Approximate values from a learned model for known or invented materials

Crystal & Symmetry & System & Theory & Remark & Result \\
\hline
AlSb/InGaSb (43.75% In) heterojunction, pseudomorphic on InP$_{0.5625}$Sb$_{0.4375}$(001) & - & - & ML-HSE06 + SOC & this method failed a lab check & hole barrier from the first layer into the second layer -0.6 eV \\
Al (111)/ZrN (110) (rock salt type) stack & - & - & ML-r²SCAN+rVV10 & this method failed a lab check & interface separation energy 2.7 J/m2 \\
crystalline Ti/a-ZrO$_2$, interfacial oxygen 7 nm⁻² & - & - & ML-DFT-r2SCAN & a learned potential made the glass & rigid work of separation 4.1 J/m2 \\
TiAl (110)/BAs (100) stack & - & - & ML-r²SCAN+rVV10 with HSE06 band edges & this method failed a lab check & E$_c$ − E$_F$ at the interface 1.3 eV \\
monoclinic Cs$_9$Rb$_3$Te$_4$F$_4$ & C2/c & - & ML-r²SCAN+rVV10 & - & effective mass of holes 5 m₀ \\
orthorhombic Zr$_2$Rh$_2$Cu & Immm & - & ML-DFT-r2SCAN & - & plasma frequency 4.1 eV \\
Ba$_{0.5}$Sr$_{0.5}$Ti$_{0.5}$Ge$_{0.5}$O$_3$/PbSn$_{0.5}$Ti$_{0.5}$O$_3$ heterojunction, pseudomorphic on Ba$_{0.5}$Pb$_{0.5}$ZrO$_3$(001) & - & - & an ML model of a dielectric-dependent hybrid + SOC & this method failed a lab check & electron barrier from the first layer into the second layer -0.2 eV \\
monoclinic Na$_2$MnRh$_2$Se$_6$(101) slab & C2/m & - & ML-DFT-r2SCAN & - & ionisation energy 5.0 eV \\
triclinic LaGd$_2$YHf$_2$Pd$_2$O$_{14}$ & P$\bar{1}$ & neutral Gd monovacancy ($\mathrm{V_{Gd}}$), Gd-rich regime & ML-DFT-r2SCAN & - & formation energy 12.9 eV \\
LaScO$_3$/YInO$_3$ heterojunction, pseudomorphic on LaScO$_3$(001) & - & - & an ML model of a dielectric-dependent hybrid + SOC & this method failed a lab check & electron barrier from the first layer into the second layer -1.3 eV \\
monoclinic Ac$_4$Sn$_3$Ge$_7$S$_{20}$ & C2/m & - & ML-DFT-r2SCAN & - & electron effective mass m* 1.1 m₀ \\
RbMg4Sb3O & I4/mcm & (101) surface, from the bulk band edges & ML-DFT-HSE06 & - & ionisation energy 3.9 eV \\